Rough figures, taken from calculations and perturbed at random.

Modelling Nb on W's site next to P on Se's site in 2H-WSe2 (P63/mmc) with approximate HSE06, one finds that the trap level E_t − E_v (−1/−2) is 0.94 eV.
For Hf on Ga's site next to Li on Ga's site in beta-Ga2O3 (C2/m), the trap level E_t − E_v (+2/+1) at the approximate HSE06 level of theory is 0.9 eV.
System: the V_{O}-F_{O} complex in monoclinic O2Zr; functional: approximate HSE06; trap level E_t − E_v (+2/+1): about 3.79 eV.
For N on O's site next to Si on Hf's site in HfO2 (Pca21) (remark: some electrons of N_O–Si_Hf(-3) may be the host's own; N_O–Si_Hf(-6) may not be converged; some electrons of N_O–Si_Hf(-6) may be the host's own), the trap level E_t − E_v (−3/−6) at the approximate HSE06 level of theory is about 6.08 eV.
Based on approximate r²SCAN, the trap level E_t − E_v (+1/0) for B on Si's site next to N on O's site in Si2N2O (Cmc21) is estimated at about 0.1 eV.
The approximate PBE0 prediction for the trap level E_t − E_v (+2/0) of the H_{i}-F_{O} complex in θ-Al2O3 (C2/m, No. 12) is 3.86 eV.
Using approximate HSE06, we find that the trap level E_t − E_v (0/−1) for the P_{Se}-Nb_{W} complex in 2H-Se2W is about -0.06 eV.
Approximate HSE06 puts the trap level E_t − E_v (−2/−3) for the V_{O}-N_{O} complex in N2OSi2 (Cmc2_1, No. 36) (remark: at or just beyond a band edge in HSE06) at about 6.2 eV.
As for the Y_{Zr}-La_{Zr} complex in HfO4Zr (Pc, No. 7, ordered alloy phase), the trap level E_t − E_v (0/−2) with approximate PBE0 comes out at about 1.8 eV.
Applied to the V_{Sc}-Al_{Sc} complex in cubic O3Sc2 (Ia-3, No. 206) (remark: the host may rearrange around Al_Sc–v_Sc(+1)), approximate r²SCAN gives the trap level E_t − E_v (+1/0) as -0.06 eV.
The approximate HSE06 functional places the trap level E_t − E_v (−1/−2) for the V_{N}-C_{N} complex in N2OSi2 (Cmc2_1, No. 36) (remark: C_N–v_N can rearrange into a lower defect) at about 4.17 eV.
For the O_{N}-Al_{B} complex in h-BN (P6_3/mmc, No. 194), we find the approximate r²SCAN trap level E_t − E_v (+1/0) to be 3.06 eV.
Result for O on N's site next to P on Si's site in β-Si3N4 (P63/m), approximate HSE06 level, trap level E_t − E_v (0/−2): 4.69 eV.
